Neural-network predictions for materials that may not exist:

With ML-DFT-r2SCAN, we obtain for thorium diarsenide in #62 an elastic constant (C33) of 168 GPa.
Calculations on CaCoP in #14 with ML-DFT-r2SCAN yield an elastic constant (C33) of 133 GPa.
With ML-r2SCAN+rVV10, we obtain for Ba4Zr3Se10 in I4/mmm an elastic constant (C33) of 108 GPa.
Calculations on Ca6Zn5Al in #65 with ML-DFT-r2SCAN yield an elastic constant (C33) of 57 GPa.
With ML-DFT-r2SCAN, we obtain for HfNiTa3 in P21/m an elastic constant (C33) of 266 GPa.
Calculations on Co3Te6Se2 in C2/m with ML-DFT-r2SCAN yield an elastic constant (C33) of 93 GPa.
With ML-r2SCAN+U, we obtain for LaPuO4 in #141 an elastic constant (C33) of 303 GPa.
Calculations on Pd2Au3Ga2 in C2/m with ML-DFT-r2SCAN yield an elastic constant (C33) of 173 GPa.